Rb4Hf3Cl15F [Ima2, no. 46] / ML-r2SCAN+rVV10 shifted to the HSE06 gap / onset of direct absorption at 1 per μm: 5.33 eV
cesium cobalt antimonide Cs4CoSb2 [R-3m, no. 166] / ML-r2SCAN+rVV10 shifted to the HSE06 gap / onset of direct absorption at 1 per μm: 1.72 eV